Surrogate-model predictions

Calculations on W(110) [Im-3m] grown on Lu2WO6(001) [P2/c] with ML-predicted r²SCAN+rVV10 (remark: this method failed a lab check: work of separation) yield a work of separation of 2.54 J m-2.
With ML-predicted r²SCAN+rVV10, we obtain for Fm-3m TbN(100) on F-43m BN(100) a work of separation of 4.44 J m-2.
With ML-predicted r²SCAN+rVV10, we obtain for Mg(10-10) [P63/mmc] grown on BaI2(100) [Pnma] (remark: this method failed a lab check: work of separation) a work of separation of 0.32 J m-2.
Calculations on RuO2(100) [P42/mnm] grown on LaSe(100) [Fm-3m] with ML-predicted r²SCAN+rVV10 yield a work of separation of 3.15 J m-2.